Machine-learning estimates, not calculations

estimated HSE06 run on tetragonal SrTiO3 (I4/mcm), nearest-neighbour configuration of substitutional Zr on the Ti site and Mg on the Ti sublattice finished: binding energy (positive if they attract) (Mg_Ti(-2) + Zr_Ti(0) → Mg_Ti–Zr_Ti(-2)) = -0.12 eV
ML-estimated HSE06 run on m-HfO2, Ta occupying one Hf site directly beside Cu at an interstitial site finished: energy lowering upon pairing, Ta_Hf(+1) + Cu_i(+1) → Ta_Hf–Cu_i(+2) = -0.05 eV
ML-estimated HSE06 run on quartz-type GeO2, Te occupying one O site with the Y_Ge substitutional defect as its nearest neighbour finished: fixed-charge binding energy for Te_O(+2) + Y_Ge(+1) → Te_O–Y_Ge(+3) = 3.66 eV
surrogate HSE06 run on diamond-cubic Ge (Fd-3m), Cl substituting for Ge as a nearest neighbour of an extra H atom between lattice sites finished: binding energy for Cl_Ge(+1) + H_i(-1) → Cl_Ge–H_i(0) = 1.89 eV
ML-estimated r2SCAN run on ZnTe (F-43m), Cu_Zn with a neighbouring V_Zn, q = -3, zinc-blende finished: kinetic barrier to long-range diffusion = 1.39 eV
surrogate HSE06 run on BN (F-43m), K_B-Be_i complex finished: Fermi-level-dependent binding energy at the conduction band's bottom = 1.46 eV
ML-HSE06 run on 4H-SiC (P63mc), Be on Si's site next to vanadium (V, which isn't a vacancy) on Si's site finished: pair binding energy for neutral pair from neutral constituents (positive if bound) = 1.45 eV
surrogate HSE06 run on silicon, Na_Si substitutional defect as a nearest neighbour of one O atom in an interstitial position finished: binding energy (positive if they attract) (Na_Si(-1) + O_i(0) → Na_Si–O_i(-1)) = 0.99 eV
estimated HSE06 run on hexagonal La2O3 (P-3m1), N-on-O substitution and substitutional Mo on the La site side by side (remark: shallow levels aren't counted) finished: position of the 0/-1 level above the VBM = 4.14 eV
ML-predicted r2SCAN run on Sc2O3, Co(i) carrying total charge +3, bixbyite finished: kinetic barrier to long-range diffusion = 1.94 eV
surrogate HSE06 run on α-GaN, Na on Ga's site next to Si on Ga's site finished: binding energy (positive if they attract) (Na_Ga(0) + Si_Ga(+1) → Na_Ga–Si_Ga(+1)) = 0.49 eV
surrogate HSE06 run on rock-salt MgO, interstitial F directly beside Cl occupying one O site finished: binding energy for all-neutral constituents = 6.25 eV
ML-HSE06 run on diamond (C), Li on C's site next to O on C's site finished: binding energy (attraction positive) for Li_C(-1) + O_C(0) → Li_C–O_C(-1) = 6.15 eV
estimated r2SCAN run on SnO2 (P42/mnm), Ge_Sn bound to a nearest-neighbour Sn vacancy carrying total charge -4, rutile finished: long-range migration barrier = 2.25 eV
ML-estimated HSE06 run on Hf0.5Zr0.5O2 in hafnia's polar orthorhombic form, with Hf and Zr in alternate (001) planes, single Sc atom replacing Hf paired with one La atom in place of a host Zr atom at nearest-neighbour distance finished: binding energy (positive if they attract) (La_Zr(-1) + Sc_Hf(-1) → La_Zr–Sc_Hf(-2)) = -0.1 eV
ML-r2SCAN run on anatase TiO2, Al interstitial, q = +1 finished: rate-limiting migration barrier = 1.41 eV
ML-HSE06 run on zinc-blende InP, W substituting for In immediately neighbouring the C-on-P substitution finished: neutral binding energy = 1.82 eV
ML-predicted r2SCAN run on rhombohedral YOF, S on interstitial sites carrying total charge 0 finished: rate-limiting migration barrier = 1.05 eV
surrogate HSE06 run on bixbyite In2O3 (Ia-3), As-on-In substitution immediately neighbouring an empty In lattice site finished: binding energy in the neutral charge state = 2.41 eV
estimated HSE06 run on zinc-blende GaAs, complex of Si occupying one Ga site and Y substituting for Ga at nearest-neighbour separation finished: equilibrium binding energy at mid-gap = 0.08 eV
ML-predicted HSE06 run on 2H-MoS2 (P63/mmc), 1NN complex of substitutional Li on the Mo site with Ta occupying one Mo site (remark: shallow levels aren't counted) finished: 0/-1 thermodynamic level (from VBM) = 0.22 eV
ML-estimated HSE06 run on orthorhombic Si2N2O, interstitially diffusing C, q = -2 finished: activation energy for migration = 2.19 eV
estimated HSE06 run on corundum (Al2O3), Ti on Al's site next to interstitial Cr finished: stabilization energy of the pair in Ti_Al(+1) + Cr_i(+1) → Ti_Al–Cr_i(+2) = -0.03 eV
ML-HSE06 run on β-Ga2O3, substitutional C on the Ga site next to W at a site normally held by Ga finished: pair binding energy for a Fermi level at the conduction band's bottom = 0.46 eV
ML-HSE06 run on bixbyite Y2O3, Ge_Y-In_Y complex finished: binding energy (positive if they attract) (Fermi level at mid-gap) = 0.28 eV
ML-predicted HSE06 run on wurtzite BeO, K at a Be site next to a Mg_Be substitution (remark: shallow levels aren't counted) finished: thermodynamic charge transition level (+1/0) from the valence band = 1.51 eV
ML-estimated HSE06 run on zinc-blende SiGe (F-43m), P occupying one Si site immediately neighbouring Sn on the Si sublattice, an ordered alloy finished: E_B (neutral) = 0.03 eV
ML-HSE06 run on InGaAs2 (P-4m2), hafnium migration by the interstitial mechanism, ordered zinc-blende, charge +4 finished: migration barrier = 1.74 eV
surrogate HSE06 run on 2H-AlN, single Li interstitial and substitutional C on the N site on neighbouring sites finished: binding energy associated with C_N(+3) + Li_i(+1) → C_N–Li_i(+4) = -0.55 eV
surrogate HSE06 run on zinc-blende CdTe (F-43m), complex of substitutional magnesium on the cadmium sublattice and an extra, interstitial nickel atom finished: binding energy (attraction positive) for Mg_Cd(0) + Ni_i(+1) → Mg_Cd–Ni_i(+1) = 0.08 eV
ML-predicted r2SCAN run on ZrSiO4, interstitial Pt atoms, q = +1, zircon-type finished: migration energy = 0.69 eV
ML-estimated HSE06 run on LiTaO3 (R3c), Pd_i in the 0 charge state, rhombohedral finished: migration barrier = 0.79 eV